A fitted model's guesses for materials that may not exist

Q: What does ML-r²SCAN, quasi-harmonic to first order give for Cl3CuTe5 [Cmcm]?
A: The r2SCAN-calculated average linear thermal expansivity at room temperature is 26 ppm/K.

Q: What does ML-hybrid DFT (HSE06) give for a calcium-site vacancy in K2CaP2O6 [R-3m] (remark: further charges may be stable)?
A: The E(0/1+) - E_VBM is 0.3 eV.

Q: What does ML-DFT (r2SCAN) give for AlGeCN [Pmm2]?
A: The enthalpy of formation is -0.5 eV atom⁻¹.

Task: estimate the ML-r²SCAN and r²SCAN+rVV10 result for K4BiSb [P63/mmc].
Answer: ε(0) 11

Q: What does ML-HSE06 on a learned potential's paths give for vacancy-mediated rubidium self-diffusion in Rb3SmSb2 [Ia-3] (ion charge: 2, path: the easiest)?
A: The activation energy for migration is 0.3 eV.

Task: estimate the ML-HSE06 on a learned potential's paths result for Ni_i diffusion in NiSe [F-43m] (ion charge: 2, path: the easiest).
Answer: activation energy for migration 0.4 eV

Q: What does ML-DFT (r2SCAN) give for Al2(CN2)3 [R-3c]?
A: The m_e* is 1.0 mₑ.

Q: What does ML-hybrid DFT (HSE06) give for Ni3TeO6-type Mn2FeWO6 (02-21) (from the bulk band edges)?
A: The ionization energy is 5.5 eV.